All values below are estimates from a machine-learned model of what the named method would give, not calculations or measurements. Some random noise has been added.

Q: What is the ML-predicted DFT-r2SCAN segregation energy (energy change on moving the dopant from inside the semiconductor to its most stable interface site) for one Sb atom in place of a host Si atom located at the SiGe(110)/Zr5Ge3 boundary (remark: an idealized interface)? A: about -1.3 eV.
In the case of Ag on Si's site next to interstitial W in zinc-blende SiGe (F-43m, an ordered alloy), the pairing energy (neutral pair from neutral constituents, energy cost of separating the pair) from ML-predicted DFT-HSE06 is about 1.5 eV.
Using ML-predicted r2SCAN+rVV10, we find that the relaxed work of separation (cost per unit area of detaching the film, with the impurity on the more favourable face) for Cu(001) deposited over Mg at 0.81 monolayer coverage on V-terminated V2AlC(0001) (remark: this method has passed no lab check, and failed one on pairs that react) is 2.89 J m-2.
[ML-predicted DFT-HSE06] The attachment energy (one extra neutral interstitial joining a neutral cluster, positive if bound) for interstitial Nb added to a single MgV defect in diamond-cubic Ge is about 2.65 eV.
ML-predicted r2SCAN+rVV10 puts the relaxed separation work for the Cu(001)/TaB(111) stack with 4.3e14 atoms/cm² of Mn between the layers (remark: this method has passed no lab check, and failed one on pairs that react) at about 4.3 J m-2.
Density functional theory with ML-predicted r2SCAN+rVV10 puts the work of separation for the Bi(0001)/YB6(111) junction incorporating 0.43 ML of S (remark: this method has passed no lab check, and failed one on pairs that react) at about 0.4 J m-2.
In this work, the bulk-to-interface transfer energy (dopant energy at the best interface site minus that in the semiconductor) for the W_i defect at the Eu/Ge(100) interface (remark: an idealized interface) at the ML-predicted DFT-r2SCAN level is about -4.3 eV.
